Within ML-r²SCAN with HSE06 band edges, the AlGaN2(10-10)/TiIr3 interface (remark: this method failed a lab check) is found to have an electron Schottky barrier of 2.1 eV.

Within ML-r²SCAN+rVV10, the (110) surface of RbCo2Se3 (Cmcm) is found to have a WF of 4.2 eV.

SrMn3Ge4P4F4(2-10) surface (P-1) (from the bulk band edges) was studied in ML-HSE06, where its ionization potential (IP) equals 4.7 eV.

MgY2O4 (Pnma) was studied in ML-HSE06 (remark: without LO-TO splitting), where its maximum zone-center phonon frequency (no LO-TO splitting) equals 763 1/cm.

a-Sn2As3Se95 (at.%) was studied in ML-r2SCAN (remark: a learned potential made the glass), where its εs equals 9.

the PbHfO3–PbZrO3 heterointerface (substrate: PbZr0.75Sn0.25O3(001)) was studied in an ML model of a dielectric-dependent hybrid + SOC (remark: this method failed a lab check), where its barrier height for electrons going from the first layer to the second layer equals 0.1 eV.

Within ML-r²SCAN+rVV10, a-(SrO)0.5(HfO2)0.44(SiO2)0.06 (remark: a learned potential made the glass) is found to have a mass density of 6.3 g/cm^3.

Within ML-r2SCAN, Mg2CdCo2S5 (I-4m2) is found to have a CBM effective mass of 4 m0.

Within ML-r2SCAN, the Ni–Al exchange defect in BaNi2Al5 (Immm) (charge: 0) is found to have a site-exchange energy for two neighboring atoms of 1.9 eV.

Within ML-r²SCAN+rVV10, 1L HfS2 supported on VN(100) is found to have an unrelaxed separation energy per unit area of 0.8 J/m^2.

a film of Ir(111) on HfSiO4(100) was studied in ML-r²SCAN+rVV10 (remark: this method failed a lab check), where its ideal work of separation equals 1.0 J/m^2.

Cs2Hf2O5(100) surface (C2/m) (from the bulk band edges) was studied in ML-HSE06, where its ionization potential (IP) equals 4.5 eV.

Ca4Hf3TiO12 (R-3) was studied in ML-r2SCAN, where its effective mass (holes) equals 5 m0.

Mn on Si's site in SiC (P63mc) was studied in an ML model of the study of a defect (r²SCAN, against HSE06's band edges) (remark: further charges may be stable), where its defect formation energy at mid-gap under the most favorable growth conditions equals 2.4 eV.

Within ML-HSE06, Cs2VSeS2 (C2/m) is found to have an estimated bandgap energy of 2.2 eV.

A neutral missing oxygen atom in Bi6YO12 (R-3) (μ_O at the O-rich limit) was studied in ML-r2SCAN, where its formation energy equals -0.4 eV.